The numbers that follow are not calculations or measurements: all are machine-learned estimates of what the specified method would give. Some random noise has been added.

According to ML-predicted r2SCAN, the interfacial segregation energy (energy at the preferred interface site, taking the semiconductor interior as zero) for an interstitial O atom at the interface that Si(111) forms with WGe2 (remark: an idealized interface) equals -0.1 eV.
The ML-predicted HSE06 binding energy (cost of moving the two defects far apart, all species neutral) for an extra Cu atom between lattice sites paired with P occupying one Mg site at nearest-neighbour distance in MgO is about 4.1 eV.
ML-predicted HSE06 predicts the defect-pair binding energy (all species neutral, positive for attraction) for hafnon, HfSiO4 containing an interstitial Mn atom and Bi substituting for O as nearest neighbours to be 3.2 eV.
For the nearest-neighbour configuration of a single Bi atom replacing Si and an interstitial W atom in SiGe (F-43m) (remark: all defects neutral), we find the ML-predicted HSE06 pair binding energy to be -0.66 eV.
In this work, the interfacial segregation energy (energy at the preferred interface site, taking the semiconductor interior as zero) for S occupying one Si site at an interface site in the Y5Ge3 (Mn5Si3 type)/Si(001) stack (remark: an idealized interface) at the ML-predicted r2SCAN level is about -3.2 eV.
We report the ML-predicted r2SCAN interfacial work of separation (both surfaces relaxed, impurity retained by the one that binds it more strongly) for YB6(111) (calcium hexaboride structure) covered first with an amount of H equivalent to 0.62 ML and then with Ag(111) (remark: not checked against measurements) as 0.6 J/m2.
ML-predicted r2SCAN puts the dopant segregation energy (best interface site relative to the semiconductor interior, negative if the interface is preferred) for the In_Ge substitutional defect in the interfacial region of TiN/Ge(110) (remark: an idealized interface) at -0.8 eV.
Property: sequential binding energy (energy with which the preformed neutral cluster holds one further neutral interstitial); system: the Ti_i defect trapped by the dopant-decorated vacancy P4V in Ge; ML-predicted HSE06 value: 3.0 eV.
With the ML-predicted HSE06 functional, the neutral-pair binding energy (positive when the pair is more stable than its separate neutral parts) for La on the Ga sublattice as a nearest neighbour of a single Zn interstitial in GaN (P63mc) works out to 0.7 eV.
When the Pd interstitial in the first coordination shell of the Nb_Ti substitutional defect in tetragonal SrTiO3 is treated with ML-predicted HSE06, the neutral-state binding energy is 0.72 eV.
The ML-predicted r2SCAN minimum segregation energy (interface minus semiconductor interior, at the most favourable site) for Zn on the Si sublattice placed at the Er2Pt (relaxed from COD 1524412)-on-SiGe(110) interface (remark: an idealized interface) is -1.0 eV.
The ML-predicted r2SCAN work of adhesion (energy per area to part the interface into relaxed surfaces, leaving the impurity where the energy is lower) for Ti-ended 211 MAX-type Ti2SC(0001) covered first with H at an areal density of 11.3 nm^-2 and then with Ag(111) (remark: not checked against measurements) is 1.0 J/m².
For Pd at an interstitial site and the As_O substitutional defect in adjacent positions in the SiO2 (P3221) lattice, the complex binding energy (sum of the two neutral formation energies minus that of the neutral pair) at the ML-predicted HSE06 level of theory is about 4.9 eV.
The value we adopt for the ML-predicted r2SCAN interface segregation energy (lowest-energy interface site minus semiconductor bulk site) of Sn on the Si sublattice at the buried interface of CuAl2-covered Si(001) (remark: an idealized interface) is -0.6 eV.
In the ML-predicted r2SCAN+rVV10 description of the Mo(110)/Mo-ended Mo2B(001) (CuAl2 structure) interface with 1.6 atoms/nm² of H (remark: this method has passed no lab check, and failed one on pairs that react), the relaxed interfacial work of separation is 5.4 J/m².
The short answer is that the ML-predicted HSE06 pair binding energy for Cu substituting for Ge as a nearest neighbour of Zr at an interstitial site in SiGe, ordered as zinc blende (the real alloy is random) (remark: all defects neutral) is 2.05 eV.
The ML-predicted r2SCAN+rVV10 data give the separation energy per unit area (after relaxation, impurity kept on the side that minimizes the energy) for Co(0001) in contact with Al-ended V2AlC(0001) (211 MAX structure) across an interface containing C at a dose of 6.0e14 cm^-2 (remark: this method has passed no lab check, and failed one on pairs that react) as 3.44 J/m².
